# Approximate values from a learned model for possibly hypothetical materials (not calculations)

We ran ML-r²SCAN on LaCaF5 (C2/c) (remark: without LO-TO splitting) and found that its top zone-centre optical mode is 457 cm⁻¹.

When PdF4 (P2/c) is calculated with ML-r²SCAN+rVV10 (remark: without LO-TO splitting), the top zone-centre optical mode is 670 cm⁻¹.

We ran ML-r²SCANh on Ba3Al3NbSi2O14 (P321) (remark: without LO-TO splitting) and found that its top zone-centre optical mode is 1020 cm⁻¹.

When Pr2AlGa3Pt4 (R3m) is calculated with ML-r²SCAN (remark: without LO-TO splitting), the top zone-centre optical mode is 267 cm⁻¹.

We ran ML-r²SCAN+rVV10 on Sr3MnS5 (I4/mcm) (remark: without LO-TO splitting) and found that its top zone-centre optical mode is 439 cm⁻¹.

When Bi2Ti2O5Se2 (I4/mmm) is calculated with ML-r²SCAN (remark: without LO-TO splitting), the top zone-centre optical mode is 772 cm⁻¹.

When IrPSe (Pca21) is calculated with ML-r²SCAN (remark: without LO-TO splitting), the top zone-centre optical mode is 421 cm⁻¹.

When Ba3HPd2F9 (P212121) is calculated with ML-r²SCAN (remark: without LO-TO splitting), the top zone-centre optical mode is 1762 cm⁻¹.

When Ca2AlCd2P6 (P21/c) is calculated with ML-r²SCANh (remark: without LO-TO splitting), the top zone-centre optical mode is 473 cm⁻¹.

We ran ML-r²SCAN+U on Ba2Ag3MoAs4F31 (Cm) (remark: without LO-TO splitting) and found that its top zone-centre optical mode is 752 cm⁻¹.

When Sc4V6Fe2S7O14 (P21/m) is calculated with ML-r²SCAN+U (remark: without LO-TO splitting), the top zone-centre optical mode is 777 cm⁻¹.

When Y2CeO5 (C2/c) is calculated with ML-r²SCAN (remark: without LO-TO splitting), the top zone-centre optical mode is 638 cm⁻¹.

We ran ML-r²SCAN+rVV10 on SrBa2Sb2 (P-3m1) (remark: without LO-TO splitting) and found that its top zone-centre optical mode is 121 cm⁻¹.

We ran ML-r²SCAN on BaEu2(PO4)2 (R-3m) (remark: without LO-TO splitting) and found that its top zone-centre optical mode is 1059 cm⁻¹.

We ran ML-r²SCAN+rVV10 on NaMo2F12 (P-1) (remark: without LO-TO splitting) and found that its top zone-centre optical mode is 745 cm⁻¹.

We ran ML-r²SCAN on Cs2Cr21Ga7Pd3 (P21/m) (remark: without LO-TO splitting) and found that its top zone-centre optical mode is 315 cm⁻¹.